Machine-learning estimates for real and hypothetical materials (not simulated directly).

orthorhombic Ca2 Rh5 Y1(041) slab (space group Pbam, no. 55) / ML-r2SCAN / surface energy γ: 1.32 J m-2